Estimates for ideal, clean interfaces

fcc Pb (111) grown on hexagonal LaCu₂ (0001) was studied in surrogate r2SCAN+rVV10, where its work of separation (WoS) equals 1.73 J m-2.